Estimates from a network trained on simulations for real and hypothetical materials (not first-principles results).

ML-r2SCAN run on Ta3Ni on amorphous HfO2 (remark: a learned potential made the glass; this method failed a lab check) finished: effective metal work function = 3.8 eV
ML-r2SCAN run on amorphous Si77Ni14B9 oxynitride with 54% N (remark: a learned potential made the glass) finished: εs = 6.8
ML-r2SCAN run on Sc11SiSb3N2 in P-3m1 finished: plasma frequency ωp = 2.2 eV
ML-r2SCAN run on glassy Mg0.41Si0.31Sc0.28O1.04N0.28 (remark: a learned potential made the glass) finished: predicted band gap Eg including band-tail states = 3.3 eV
ML-r2SCAN run on Hg2CdZnSe4 in I-42m, Cd–Hg exchange defect, charge: 0 finished: E_f (close antisite pair) = 0.0 eV
ML-HSE06 run on K14TlY10Sc5S30 in C2/m finished: predicted electronic band gap = 2.5 eV
ML-r2SCAN+rVV10 run on C13H10O3 in P-1 finished: predicted electronic band gap = 2.6 eV
ML-HSEsol run on Li2Ti3Pt2AuBi3 in I-4m2 (remark: without LO-TO splitting) finished: top zone-centre optical mode = 377 cm⁻¹
ML-r2SCAN run on Dy3O4F in R-3m finished: incompressibility = 154 GPa
ML-r2SCAN run on PrCo2Ga in R3m finished: shear modulus = 37 GPa
ML-r2SCAN+rVV10 run on bismuth (Bi) in R-3m, isolated Sc solute atom finished: solution energy E_sol (elemental solute reference) = -0.1 eV
ML-r2SCAN with HSE06 band edges run on Nb3Ir/GaN(000-1) stack (remark: this method failed a lab check) finished: φBn = 0.9 eV